Predictions of a model fitted to DFT for possibly hypothetical materials (not simulated directly):

According to ML-r²SCAN, Cu3Mo/a-Al2O3, with 7 interfacial O atoms per nm² (remark: a learned potential made the glass) has a unrelaxed work of separation of 2.3 J/m². According to ML-r²SCAN, La11Al9In3 (P-43m) has a plasma frequency of 1.7 eV. At the ML-HSE06 level, InSbSi2Se6 (P-31c) shows an electronic permittivity of 9. According to an ML model of a dielectric-dependent hybrid + spin-orbit coupling, β-In0.5Ga1.5O3/β-Al0.25In0.25Ga1.5O3 on β-Al0.5Ga1.5O3(010) (remark: this method failed a lab check) has a hole barrier from the first layer into the second of 0.0 eV. At the ML-HSE06 level, a Ti-on-Sc substitution (Ti_Sc) in Mg2ScGaS5 (Cmc2_1) (remark: further charges may be stable) shows a transition level above valence band (+1/0) of 1.5 eV. According to ML-r²SCAN, Si0.32B0.61O0.07 glass (2.878 g/cc) (remark: a learned potential made the glass) has a static dielectric constant of 21. At the ML-G0W0 with spin-orbit coupling level, Zn3Sn2AsP4 (C2) shows an estimated band gap of 0.8 eV. According to ML-r2SCAN+U and HSE06, PbV12O30 (P1) has a static permittivity of 21.